1. Ta6TiCo5 (Cmmm): ML-r2SCAN bare plasma frequency ω$_{pl}$ 3.22 eV
2. ScPdZn2 (Fm-3m): ML-r2SCAN bare plasma frequency ω$_{pl}$ 5.38 eV
3. B$_{6}$Mg$_{2}$Ru (Pbam, no. 55): ML-r2SCAN bare plasma frequency ω$_{pl}$ 2.33 eV
4. Ba4Zn3Al (R-3c): ML-r2SCAN bare plasma frequency ω$_{pl}$ 2.31 eV
5. Ca$_{3}$F$_{12}$Fr$_{4}$K (Im$\bar{3}$m, no. 229): ML-r2SCAN bare plasma frequency ω$_{pl}$ 0.46 eV
6. AuInNi$_{4}$TaW$_{7}$ (F$\bar{4}$3m, no. 216): ML-r2SCAN bare plasma frequency ω$_{pl}$ 2.75 eV
7. Co$_{4}$CrTi (F$\bar{4}$3m, no. 216): ML-r2SCAN bare plasma frequency ω$_{pl}$ 3.47 eV
8. Sc2Ni3GeIr4 (C222): ML-r2SCAN bare plasma frequency ω$_{pl}$ 3.17 eV
9. Au$_{2}$Pd$_{4}$Sn (C2/m, no. 12): ML-r2SCAN bare plasma frequency ω$_{pl}$ 5.45 eV
10. As$_{3}$FY$_{4}$ (Cmmm, no. 65): ML-r2SCAN+rVV10 bare plasma frequency ω$_{pl}$ 3.68 eV
11. Ba$_{2}$FeO$_{6}$Pt (Fm$\bar{3}$m, no. 225): ML-r2SCAN+U bare plasma frequency ω$_{pl}$ 1.79 eV
12. Ca4Ga5As (P21/m): ML-r2SCAN bare plasma frequency ω$_{pl}$ 2.50 eV
13. Ca4BeIn7P4 (P3m1): ML-r2SCAN bare plasma frequency ω$_{pl}$ 2.82 eV
14. Hf12Ni6Zn (Im-3): ML-r2SCAN bare plasma frequency ω$_{pl}$ 2.00 eV
15. In$_{4}$Sc$_{5}$Te$_{2}$Y$_{5}$ (I4/mcm, no. 140): ML-r2SCAN bare plasma frequency ω$_{pl}$ 1.58 eV
16. GeOsZr (P$\bar{6}$2m, no. 189): ML-r2SCAN bare plasma frequency ω$_{pl}$ 3.72 eV